# Values estimated by a neural network for materials that may not exist (not first-principles results)

- SiV3O9 (Cc): ML-r²SCAN+U and HSE06 maximum thickness-mode electromechanical coupling coefficient k_t² 0.53 %
- BaSrY4Ta4O18 (Cmc2_1): ML-r²SCAN+rVV10 and r²SCAN maximum thickness-mode electromechanical coupling coefficient k_t² 0.23 %
- Zn3BeS4 (P-43m): ML-r²SCAN+rVV10 and r²SCAN maximum thickness-mode electromechanical coupling coefficient k_t² 0.06 %
- MgAl2Ga2HgSe8 (I-4): ML-r²SCAN+rVV10 and r²SCAN maximum thickness-mode electromechanical coupling coefficient k_t² 0.86 %
- Mg2AlTiSi2O9F (P1): ML-r²SCAN maximum thickness-mode electromechanical coupling coefficient k_t² 0.69 %
- Zn2Lu2S5 (P2_1): ML-r²SCAN maximum thickness-mode electromechanical coupling coefficient k_t² 0.39 %
- Sr2LaBiO6 (R3): ML-r²SCAN maximum thickness-mode electromechanical coupling coefficient k_t² 4.59 %
- Ca8Ti3Nb3O19 (P21): ML-r²SCAN+U and HSE06 maximum thickness-mode electromechanical coupling coefficient k_t² 0.81 %